Estimates, from a fitted model

# ML-estimated hardness [HV]; ML-estimated highest optical phonon frequency [meV]
AgK2SiSe4, 119, 57
Hf0.6Ta0.4B2, 1968, 110
Mg2C11, 1959, 190
Ta0.55W0.45C, 1636, 83
RuCuCa2O5, 720, 85
NdVB4, 2112, 110
Pb0.86Fe0.07Nb1.93Ti0.14Ta0.01O6, 494, 110
Bi4H2SSe, 105, 130
Zn7Co4, 438, 35
EuCeTe3Cu, 170, 21
Zr3Ge2, 782, 35
W2EuSi2, 869, 52
Ti0.85Mo0.15B (No. 62), 2542, 96
Hf0.33Zr0.67B2, 2049, 100
Au2NbI2 (No. 129), 124, 29
Pd0.96Ba0.04O2, 982, 80